These calculated values have been blurred a little, so none is exact

Crystal & Symmetry & Case & Functional & Acceptor level (0/-1) above E_v [eV] \\
\hline
C & Fd-3m & As on C's site next to interstitial C & approximate hybrid DFT (HSE06) & 4.07 \\